Machine-learning estimates, not calculations

Compound	Space group	Case	Functional	Remark	Result
cuprite Cu₂O	Pn3̄m	zirconium hopping between interstitial positions, charge state +4	estimated DFT-HSE06	-	migration barrier 1.16 eV
HfSiO4	I41/amd	P on Si's site next to Zn on Si's site	ML-predicted DFT-HSE06	-	association energy (energy released on pairing) for E_F = E_v + E_g/2 0.69 eV
In2O3	Ia-3	Ag migration by the interstitial mechanism, bixbyite, charge +2	surrogate DFT-r2SCAN	-	migration barrier 0.88 eV
ordered Hf₀.₅Zr₀.₅O₂	Pc	germanium-cadmium pair (Ge_Hf–Cd_Zr), alloy with ordered site occupancy	estimated DFT-HSE06	-	association energy (energy released on pairing) for Cd_Zr• + Ge_Hf• -> (Cd_Zr-Ge_Hf)•• 0.4 eV
cubic ZnS	-	sodium-manganese pair (Na_Zn–Mn_Zn)	ML-estimated DFT-HSE06	-	association energy (energy released on pairing) for Mn_Zn× + Na_Zn′ -> (Mn_Zn-Na_Zn)′ 0.1 eV
monoclinic HfO₂	P2₁/c	vacancy-lithium pair (Va_Hf–Li_Hf)	ML-estimated DFT-HSE06	-	association energy (energy released on pairing) for Li_Hf′′′ + Va_Hf′′ -> (Li_Hf-Va_Hf)′′′′′ 0.04 eV
4H-SiC	P6₃mc	platinum-palladium pair (Pt_C–Pd_Si)	surrogate DFT-HSE06	-	association energy (energy released on pairing) for Pd_Si′ + Pt_C× -> (Pd_Si-Pt_C)′ 1.82 eV
corundum (Al₂O₃)	-	chromium-zirconium pair (Crᵢ–Zr_Al)	ML-estimated DFT-HSE06	shallow levels aren't counted	charge-state transition level (+4/+3) referenced to the VBM 1.16 eV
diamond cubic Si	-	fluorine-chromium pair (Fᵢ–Crᵢ)	ML-estimated DFT-HSE06	shallow levels aren't counted	charge-state transition level (+2/0) referenced to the VBM 0.24 eV
rutile TiO₂	P4₂/mnm	vacancy-mediated fluorine diffusion on the oxygen sublattice, charge state +3	ML-estimated DFT-r2SCAN	-	migration barrier 0.96 eV
alpha-GaN	-	carbon-germanium pair (Cᵢ–Ge_Ga)	estimated DFT-HSE06	shallow levels aren't counted	charge-state transition level (+1/0) referenced to the VBM 2.32 eV
monoclinic ZrO₂	-	tungsten-fluorine pair (W_Zr–F_O)	ML-estimated DFT-HSE06	shallow levels aren't counted	charge-state transition level (+3/+2) referenced to the VBM 2.74 eV